Estimates, from a fitted model

Columns: ML-estimated electron affinity [electron volts]; ML-estimated energy gap [eV]; ML-estimated relative permittivity; ML-estimated elastic modulus [gigapascals]
Zn<sub>0.92</sub>Mn<sub>0.08</sub>O | 4.57, 3.3, 9.1, 115
H<sub>8</sub>C<sub>2</sub>OS<sub>2</sub>Br<sub>2</sub>N<sub>4</sub> | 2.76, 3.9, 4.84, 13.8
CH6NSiCl3 | 1.92, 5.9, 3.93, 11.8
BaGdNaSe<sub>2</sub>Te | 2.61, 2.4, 14.1, 52
SnBi2Te2SeS2 | 4.74, 0.45, 71, 41.2
Ag<sub>2</sub>GeSb<sub>2</sub>Se<sub>7</sub>Sr | 4.05, 1.3, 26.9, 41.7
Bi<sub>6</sub>CdGe<sub>12</sub>Te<sub>22</sub> | 4.26, 0.36, 98, 48.6
AgCs<sub>2</sub>Sb | 1.35, 1.4, 11.5, 16.6
Cs<sub>2</sub>KSb | 0.83, 1.2, 13.6, 16.2
NaRe3Cl13 | 5.24, 1.8, 5.1, 19.4
B<sub>2</sub>Cl<sub>7</sub>Cs | 1.69, 6.7, 4.17, 9.8
KNa<sub>18</sub>Sb<sub>9</sub>Sn<sub>2</sub> | 2.52, 0.77, 13.5, 24.3
Al0.4Fe0.6F3 | 5.92, 4.4, 6.8, 91
Mg3Cd2Ge2As6 | 4.02, 1.0, 15.0, 70
BeTe<sub>0.6</sub>S<sub>0.4</sub> | 3.13, 3.0, 8.0, 118
Cs3Br2F13 | 3.02, 4.4, 5.4, 14.6